Surrogate-model predictions

| Crystal | Method | Remark | Work of separation [J/m^2] |
|---|---|---|---|
| P63/mmc Be(10-11) on P63/mmc Sr(0001) | ML-predicted r²SCAN+rVV10 | - | 1.79 |
| orthorhombic Pt₂Ge₃(100) on a tetragonal FeNi(001) substrate | ML-predicted r²SCAN+rVV10 | - | 3.08 |
| hexagonal tungsten carbide (10-11) on a rhombohedral LaCuO₃(01-12) substrate | ML-predicted r²SCAN+rVV10 | - | 5.68 |
| Fd-3m C(111) on Cmc21 Ag5SbS4(010) | ML-predicted r²SCAN+rVV10 | - | 2.24 |
| hexagonal niobium gallium carbide (0001) on an orthorhombic BaCu₂Se₂(100) substrate | ML-predicted r²SCAN+rVV10 | this method failed a lab check: work of separation | 3.22 |
| P-3m1 NiTe2(0001) on C2/m Hf2Te(100) | ML-predicted r²SCAN+rVV10 | - | 1.41 |
| tetragonal V₃B₂(100) on an antiperovskite Ti₃AlN(100) substrate | ML-predicted r²SCAN+rVV10 | - | 4.54 |
| rhombohedral KErS₂(10-14) on a tetragonal zinc tin arsenide (110) substrate | ML-predicted r²SCAN+rVV10 | - | 0.53 |
| orthorhombic Hf₃AlN(010) on a cubic YZn(111) substrate | ML-predicted r²SCAN+rVV10 | - | 3.2 |
| trirutile magnesium bismuthate (100) on a tetragonal zinc fluoride (100) substrate | ML-predicted r²SCAN+rVV10 | - | 1.98 |
| Cmcm CaAg(010) on I-42m Ag2BaGeS4(110) | ML-predicted r²SCAN+rVV10 | this method failed a lab check: work of separation | 1.54 |
| nickel(001) bonded to N-terminated Ti₃AlN(111) (antiperovskite type) | ML-predicted r²SCAN+rVV10 | this method has passed no lab check, and failed one on pairs that react | 4.06 |